Properties predicted by machine learning for real and hypothetical materials (not first-principles results)

ML-DFT-r2SCAN run on Ti10C9Sb2 (space group I4122) finished: heat of formation = -0.8 eV atom⁻¹
ML-r2SCAN+D3 run on amorphous Sb7As9S77Te7 (remark: a learned potential made the glass) finished: predicted band gap excluding tail states = 1.7 eV
ML-HSE06+SOC run on AlxGa1−xSb (x = 0.4375)–AlSb heterointerface, pseudomorphic on GaAs(001) (remark: this method failed a lab check) finished: valence-band edge of Al0.4375Ga0.5625Sb above that of AlSb = 0.3 eV
ML-DFT-PBEsol run on orthorhombic Hf8PN3F8 (space group Cmcm, No. 63) finished: predicted VBM–CBM gap = 0.0 eV
ML-DFT-r2SCAN run on a-FeZrB (atomic ratio Fe:Zr:B = 65:22:13) (remark: a learned potential made the glass; the modulus is about 15% above a fully relaxed glass's) finished: elastic modulus = 126 GPa
ML-r2SCAN+rVV10 with HSE06 band edges run on Ga2AsP (space group P-4m2), Fe on As's site, in the growth that favours it most (remark: further charges may be stable) finished: E_form (EF at midgap) = 1.7 eV
ML-DFT-r2SCAN run on Ba3BeTe4 (space group P-43m) finished: bulk modulus K = 28 GPa
ML-DFT-r2SCAN run on Li in Rh at 550 K finished: grain boundary segregation free energy = -0.3 eV